Within ML-DFT (r2SCAN), Sr2MgAg2Au3 in Amm2 is found to have a resistivity ρ at 300 K of 18.0 μΩ cm.
MgTi(BO3)2 (01-12) in R-3, No. 148 was studied in ML-RPBE, where its OOH adsorption energy (RPBE) equals 4.80 eV.
Cc Cu2SiSe3 (010) on a P4_2/mnm magnesium fluoride (100) substrate, fit 2 was studied in ML-r²SCAN+rVV10 (remark: this method failed a lab check), where its work per unit area to separate the interface into two free surfaces equals 0.38 J m⁻².
monolayer PtTe2 on PdBi2 was studied in ML-r²SCAN+rVV10, where its unrelaxed W_sep equals 0.46 J m⁻².
Within ML-r²SCAN+rVV10, 1L h-BN contacted by molybdenum (111) is found to have an unrelaxed W_sep of 0.52 J m⁻².
ZrFe5S2 in Immm, No. 71 was studied in ML-DFT (r2SCAN), where its plasma frequency equals 2.47 eV.
Within ML-r²SCAN with HSE06 band edges, the AlGaSb2 (001)–AuGa2 interface (remark: this method failed a lab check) is found to have a Schottky barrier Φn of 0.56 eV.
β-Al1.25Ga0.75O3/β-Al0.75In0.25GaO3 on β-AlGaO3(001) was studied in an ML model of a dielectric-dependent hybrid+SOC (remark: this method failed a lab check), where its VBM of the first layer relative to the second layer equals -0.23 eV.
As_Se in La3CuSiSe7 in P6_3, No. 173 (defect formation energy minimized over growth conditions) was studied in ML-r²SCAN+rVV10 with HSE06 band edges (remark: further charges may be stable), where its formation energy for EF in the middle of the band gap equals 0.72 eV.
Within ML-DFT (r2SCAN), LaCuGa11 in C2/m, No. 12 is found to have a bulk elastic modulus of 68 GPa.
Within ML-hybrid DFT (HSE06), Hf2B2O7 in P-1 is found to have an estimated bandgap energy of 6.08 eV.
Fd-3m calcium pyrotantalate (110) on a F-43m aluminum arsenide (110) substrate was studied in ML-r²SCAN+rVV10 (remark: this method failed a lab check), where its work per unit area to separate the interface into two free surfaces equals 0.84 J m⁻².
CeHf3O8 in P-1, No. 2 was studied in ML-DFT (r2SCAN), where its estimated bandgap energy equals 2.21 eV.
Within ML-r²SCAN+rVV10, K3Rb5Na6Cu6Se10 in I41/a is found to have a shear modulus G of 9.9 GPa.
Within ML-r²SCAN with HSE06's shift, Sb–Te glass (67 at.% Sb and 33 at.% Te) (remark: a learned potential made the glass; this method failed a lab check) is found to have an estimated Eg (Tauc) of 0.29 eV.
Al4PtO8 (1 3 0) in C2/m, No. 12 (from the bulk band edges) was studied in ML-hybrid DFT (HSE06), where its ionization potential (IP) equals 8.04 eV.
Within ML-DFT (r2SCAN), CaCu2B2 in I4/mmm is found to have a plasma frequency of 5.45 eV.
Within ML-r²SCAN with HSE06 band edges, VPt on CdS(0001) (remark: this method failed a lab check) is found to have a Schottky barrier Φn of -0.02 eV.
RbAl2GeAs in Pnma, No. 62 was studied in ML-r²SCAN+rVV10, where its ΔEf equals -0.39 eV per atom.
AuPtRhO4 (0 1 1) in Imma, No. 74 was studied in ML-DFT (r2SCAN), where its surface energy σ equals 1.21 J m⁻².
Within ML-r²SCAN+rVV10, BaCu2SiSe4 in I222, No. 23 is found to have an estimated bandgap energy of 0.82 eV.
Within ML-r²SCAN+rVV10, SrCa3Hf4O12 in Pm (at 300 K) is found to have an isotope-pure lattice thermal conductivity (LTC) of 3.8 W m-1 K-1.
Sc6Pd3Pt3Rh2 in R-3, No. 148 was studied in ML-DFT (r2SCAN), where its plasma frequency equals 3.32 eV.
Within ML-r²SCAN+rVV10, Mo2O3S in P3m1, No. 156 is found to have a mean linear CTE at 300 K of 6.1 ppm/°C.